Surrogate-model predictions

surrogate HSE06 gives Mo on Zr's site next to P on O's site in monoclinic ZrO2 a binding energy (positive if they attract) (Mo_Zr(+2) + P_O(+6) → Mo_Zr–P_O(+8)) of -1.59 eV.
ML-predicted HSE06 predicts that a complex of the Sn_Si substitutional defect and Te at a site normally held by O at nearest-neighbour separation in sinoite (Si2N2O) has a charge-neutral pair binding energy of 0.54 eV.
ML-HSE06 predicts that magnesium on the tin site paired with an extra, interstitial copper atom in rutile SnO2 has a binding energy with the Fermi level at the valence band's top of 1.07 eV.
estimated HSE06 predicts that the 1NN complex of a single F atom replacing O with Cu at an interstitial site in baddeleyite-type HfO2 has a pair binding energy at total charge +2 of -0.09 eV.
surrogate HSE06 gives the C_Si substitutional defect in the first coordination shell of a single Mg atom replacing Si in β-Si3N4 (P63/m) a defect-pair binding energy for C_Si(-2) + Mg_Si(-2) → C_Si–Mg_Si(-4) of -1.02 eV.
estimated HSE06 predicts that Ti at a site normally held by Hf immediately neighbouring Mn occupying one Hf site in HfZrO4 (Pc) (an ordered alloy) has a binding energy of the pair in charge state 0 of 0.12 eV.
surrogate HSE06 gives a single In atom replacing Ge and Ga at a site normally held by Ge on neighbouring sites in hexagonal GeO2 a complex binding energy, Ga_Ge(0) + In_Ge(0) → Ga_Ge–In_Ge(0) of 0.79 eV.
ML-estimated HSE06 gives an iron atom occupying an indium site paired with silicon in place of one indium atom in CuAu-type InGaAs2 (an ordered alloy) a binding energy associated with Fe_In(0) + Si_In(+1) → Fe_In–Si_In(+1) of 0 eV.